These calculated values have been blurred a little, so none is exact.

What does approximate HSE06 give for the E_b (neutral pair from neutral constituents, positive means attraction) of the Si_Ge-B_Ge complex in Ge? -0.04 eV.
If you need the E_b (neutral pair from neutral constituents, positive means attraction) for the V_S-N_S complex in 2H-MoS2, approximate HSE06 gives about 1.1 eV.
Approximate HSE06 | Hf on Al's site next to interstitial O in alpha-Al2O3 (R-3c) | E_b (neutral pair from neutral constituents, positive means attraction) | 3.7 eV
The approximate HSE06 value of the E_b (neutral pair from neutral constituents, positive means attraction) for the Zn_Si-Ga_Si complex in Si is about 1.19 eV.
The E_b (neutral pair from neutral constituents, positive means attraction) for Zr on Al's site next to interstitial N in wurtzite AlN (P63mc), according to approximate HSE06, is about 3.59 eV.
For the E_b (neutral pair from neutral constituents, positive means attraction) for the O_i-S_C complex in 4H-SiC, the approximate HSE06 value is 2.55 eV.
For the Si_C-S_C complex in cubic diamond (C), we find the approximate HSE06 E_b (neutral pair from neutral constituents, positive means attraction) to be 0.34 eV.
Result for the N_O-N_O complex in cubic Sc2O3 (Ia-3), approximate HSE06 level, E_b (neutral pair from neutral constituents, positive means attraction): 1.1 eV.
As for Zn on Ga's site next to Zn on Ga's site in InGaZnO4 (P2/m, an ordered alloy), the E_b (neutral pair from neutral constituents, positive means attraction) with approximate HSE06 comes out at about 0.23 eV.
The table lists the approximate HSE06 E_b (neutral pair from neutral constituents, positive means attraction) for Al on Si's site next to Ge on Si's site in β-Si3N4 (P63/m) as 0.30 eV.
Within approximate HSE06, the E_b (neutral pair from neutral constituents, positive means attraction) for the Y_Hf-Al_Si complex in zircon-type HfSiO4 comes to 0.7 eV.
If you need the E_b (neutral pair from neutral constituents, positive means attraction) for the Cu_i-S_O complex in α-quartz SiO2, approximate HSE06 gives about 0.26 eV.
Approximate HSE06 puts the E_b (neutral pair from neutral constituents, positive means attraction) for the C_As-As_Ga complex in GaAs at 1.11 eV.
Applied to Hf on Al's site next to a vacancy of Al in rhombohedral LaAlO3 (R-3c), approximate HSE06 gives the E_b (neutral pair from neutral constituents, positive means attraction) as 4.4 eV.
Estimated E_b (neutral pair from neutral constituents, positive means attraction) for Be on Ga's site next to Li on Ga's site in β-Ga2O3 (C2/m) (approximate HSE06): about 0.21 eV.
Our approximate HSE06 estimate of the E_b (neutral pair from neutral constituents, positive means attraction) for the Y_Al-Mg_Al complex in alpha-Al2O3 is about 0.0 eV.
Next is O on N's site next to O on N's site in wurtzite AlN (P63mc), where approximate HSE06 puts the E_b (neutral pair from neutral constituents, positive means attraction) at about 1.21 eV.
For the N_S-C_S complex in 2H-WS2, we find the approximate HSE06 E_b (neutral pair from neutral constituents, positive means attraction) to be 0.10 eV.
